Predictions of a model fitted to DFT for materials that may not exist (not first-principles results):

Compound, Symmetry, System, Functional, Remark, Result
YAgW2O8, "P3c1, No. 158", -, ML-DFT (r2SCAN), -, hole eff. mass 6.3 m0
chromium in rhodium at 800 K, -, -, ML-DFT (r2SCAN), -, grain-boundary segregation free energy ΔG_seg -0.11 eV
CdMnO3, "Pnma, No. 62", -, ML-hybrid DFT (HSE06), -, predicted bandgap 2.33 eV
CdInSbTe, "R3m, No. 160", Cr_Sb center, ML-DD-RSH-CAM, further charges may be stable, trap level Et − Ev (0/-) 0.34 eV
Mg2SiO4, "Cmc21, No. 36", Li_Mg center, ML-hybrid DFT (HSE06), further charges may be stable, trap level Et − Ev (0/-) 0.68 eV
amorphous Co68Fe14Al9Ti9, -, -, ML-DFT (r2SCAN), a learned potential made the glass, density 7.72 g cm⁻³
KErAs2S7, "P21/c, No. 14", -, ML-DFT (r2SCAN), -, hole eff. mass 2.73 m0
P4mm BaTiO3(100) covered by Pnma PtGe(011), -, -, ML-r2SCAN+rVV10 with HSE06 band edges, this method failed a lab check, n-type barrier height 0.11 eV